Properties predicted by machine learning for real and hypothetical materials (not first-principles results).

## CaScF5 (space group Immm), (031) surface
ML-r2SCAN+D4 results
surface energy: 0.5 J/m²

## AgMgAlTe$_3$ (space group #9), (010) surface
ML-DFT (r2SCAN) results
surface energy: 0.3 J/m²

## MgHf$_4$N$_5$ (space group #87), (310) surface
ML-DFT (r2SCAN) results
surface energy: 1.6 J/m²

## Ag$_2$CuPO$_4$ (space group #11), (100) surface
ML-DFT (r2SCAN) results
surface energy: 0.4 J/m²

## Na$_4$ScRh$_3$O$_8$ (space group #166), (0001) surface
ML-DFT (r2SCAN) results
surface energy: 1.2 J/m²

## Ti$_2$CoAl$_2$Si (space group #63), (010) surface
ML-DFT (r2SCAN) results
surface energy: 1.8 J/m²

## Sr$_2$PdGe (space group #160), (01$\bar{1}$8) surface
ML-r2SCAN+rVV10 results
surface energy: 0.6 J/m²

## KNaGa$_2$Ti$_4$O$_{12}$ (space group #2), (011) surface
ML-DFT (r2SCAN) results
surface energy: 0.7 J/m²

## NbPtGa (space group #216), (100) surface
ML-r2SCAN+rVV10 results
surface energy: 2.7 J/m²

## MgMn$_4$S$_8$ (space group #166), (10$\bar{1}$7) surface
ML-DFT (r2SCAN) results
surface energy: 0.4 J/m²

## MnNi$_3$Ge$_2$ (space group #194), (10$\bar{1}$2) surface
ML-DFT (r2SCAN) results
surface energy: 1.4 J/m²

## LuSc3As2 (space group C2/m), (100) surface
ML-DFT (r2SCAN) results
surface energy: 1.0 J/m²